Sr4CaMg4Hg3O12 in P1; ML-r²SCANh; magnetization M 0.00 Bohr magnetons per atom
Si2Se in Imma; ML-r²SCAN+rVV10; magnetization M 0.00 Bohr magnetons per atom
ScFeSn in P-62m; ML-DFT (PBEsol); magnetization M 0.00 Bohr magnetons per atom
Mg-Ag-Ni compound Mg2AgNi8 in P4/mmm; ML-r2SCAN meta-GGA; magnetization M 0.36 Bohr magnetons per atom